Estimates for ideal, clean interfaces

formula  functional  remark  result
P63/mmc Mo2GaC(0001) on a Fm-3m MnS(100) substrate  ML-r2SCAN+rVV10  this method failed a lab check: work of separation  work of interfacial separation 2.3 J/m2
Pm-3m CoGa(110) on R-3m RbLaS2(10-14)  ML-r2SCAN+rVV10  this method failed a lab check: work of separation  work of interfacial separation 0.75 J/m2
Pm-3m HfRu(110) on I4/mmm ZrAl3(001)  ML-r2SCAN+rVV10  -  work of interfacial separation 3.57 J/m2
Pd(111)–rutile-type GeO2(101) interface  ML-r2SCAN+rVV10  this method failed a lab check: a work of adhesion's change between two substrates  work of separation (WoS) 1.29 J/m2
Fm-3m PaAs(100) on an Immm Nb3B4(001) substrate  ML-r2SCAN+rVV10  -  work of interfacial separation 2.95 J/m2
R-3m SrSn2As2(0001) on a R-3m YOF(0001) substrate  ML-r2SCAN+rVV10  this method failed a lab check: work of separation  work of interfacial separation 0.24 J/m2
P63/mmc Zr(10-11) on a Cmcm V2B3(010) substrate  ML-r2SCAN+rVV10  -  work of interfacial separation 5.12 J/m2
I-42m Cu2ZnGeS4(110) on a F-43m YNiBi(110) substrate  ML-r2SCAN+rVV10  -  work of interfacial separation 1.42 J/m2